These calculated values have been blurred a little, so none is exact.

Checked the approximate HSE06 3D migration barrier for Ru migration by the interstitial mechanism in Ge (Fd-3m, diamond-cubic, charge 0, unpaired electrons: 2) and got 0.02 eV.
Property: metastable trap depth Ec − Et (4+/3+); system: a vacancy–vacancy defect pair (VO–VO) in rutile stannic oxide (remark: v_O–v_O(+4) may not be converged); approximate HSE06 value: 1.4 eV.
The approximate r²SCAN number for the 3D migration barrier of V_B-mediated Al_B diffusion in cubic boron nitride (BN) (F-43m, No. 216, zinc-blende, -3 charge state) is about 3.50 eV.
The approximate PBE0 data give the binding energy Eb for N_O^{-} + Si_Hf^{-} -> (N_O–Si_Hf)^{2-} (energy cost of separating the pair) for a N–Si defect pair (NO–SiHf) in m-hafnium dioxide (remark: some electrons of N_O–Si_Hf(-2) may be the host's own) as about -0.08 eV.
In this work, the p-type Schottky barrier for the AuCu3/ZnO(0001) metal-semiconductor junction (remark: this method failed its lab check) at the approximate r2SCAN with HSE06 band edges level is 2.42 eV.
The table lists the approximate r²SCAN energy of the lowest-lying structure found with net charge +4 and pair distance 4.57 Å, referenced to the closest pair for a vacancy–vacancy defect pair (VO–VO) in C-type yttrium(III) oxide as about -0.33 eV.
This section concerns Pd migration by the interstitial mechanism in CaF2 (Fm-3m, fluorite-type, charge 0), whose 3D migration barrier in approximate r²SCAN is about 1.14 eV.
If you need the ideal work of separation with unrelaxed surfaces for La3Cd/amorphous HfO2 (remark: a learned potential made the glass), approximate r²SCAN gives about 3.17 J m⁻².
What does approximate r2SCAN+rVV10 with HSE06 band edges give for the p-type Schottky barrier of tetragonal SnO2(100) with a rock-salt ThSe(100) overlayer (remark: this method failed a lab check: a barrier's change between two metals on one substrate)? 3.24 eV.
With exchange and correlation described by approximate HSE06, the binding energy Eb for Cl_S^{0} + V_S^{-} -> (Cl_S–V_S)^{-} (energy cost of separating the pair) for Cl on S's site next to a vacancy of S in 2H-MoS2 (P63/mmc) is 0.17 eV.
With approximate r2SCAN (VASP, unrelaxed), the electron barrier height shift for P for Si in plane 3 (site 4, with 4 Si as neighbours) at a contact of amorphous Ti0.50Si0.50 on Si, sample 14 is -0.24 eV.
As for NbO on InAlAs2(001) (remark: this method failed its lab check), the p-type Schottky barrier with approximate r2SCAN with HSE06 band edges comes out at about 0.95 eV.
With approximate r2SCAN (VASP, relaxed, k points: 6), the electron barrier height shift for substitutional P on Si site 1 of plane 5, with 4 Si nearest neighbors, in sample 1 of an amorphous Ti0.33Si0.67 contact to Si is about -1.02 eV.
For a W–Y defect pair (WHf–YZr) in monoclinic ordered Hf0.5Zr0.5O2 (Pc, No. 7, ordered alloy), we find the approximate r²SCAN trap level Et − Ev (0/−) to be 2.99 eV.
The predicted electron barrier height shift for substitutional Al on Si site 1 of plane 3, with 4 Si nearest neighbors, in sample 1 of an amorphous Mo0.33Si0.67 contact to Si, using approximate r2SCAN (VASP, relaxed), is 0.5 eV.
What does approximate dielectric-dependent hybrid+SOC give for the CBM of BaZrO3 relative to Ba0.5Ca0.5ZrO3 of the junction between Ba0.5Ca0.5ZrO3 and BaZrO3 on a (001) Ba0.5Ca0.5ZrO3 substrate (remark: this method failed a lab check: barrier for electrons)? -0.10 eV.
When interstitial P (P_i) diffusion in tetragonal stannic oxide (SnO2) (P42/mnm, No. 136, rutile, +3 charge state) (remark: At the lowest form or the saddle a carrier is only weakly bound, and spreads over much of the supercell) is treated with approximate r²SCAN, the ΔEm ([0 0 1] direction) is 2.01 eV.
